crystal	symmetry	theory	Poisson ratio
Hf12Ni2PdPt3	I4/mmm	ML-r2SCAN	0.332